Rough figures, taken from calculations and perturbed at random

[approximate hybrid DFT (HSE06)] 4H-silicon carbide (P63mc, #186), hydrogen–vacancy complex (H_i–V_C): (+1/+3) thermodynamic transition level above the valence band edge = 1 eV
[approximate DFT (r2SCAN)] germanium, iron hopping between interstitial positions, neutral, unpaired electrons: 2 (remark: The search reached its limit of time before it had tried every likely hop, so a lower path is likelier than usual; By the program's test, r2SCAN's top is a crossing of two electronic states, and not a smooth saddle): 3D migration barrier = 0.28 eV